Surrogate-model predictions

According to surrogate HSE06, the As-on-C substitution as a nearest neighbour of the Ti_C substitutional defect in 4H-SiC (remark: shallow levels aren't counted) has a thermodynamic +3/+2 level above the valence band of 0.18 eV. According to ML-estimated HSE06, a complex of a Be atom at an interstitial site and a F_i interstitial in monoclinic HfO2 (remark: shallow levels aren't counted) has a transition level above valence band (+2/+1) of 0.58 eV.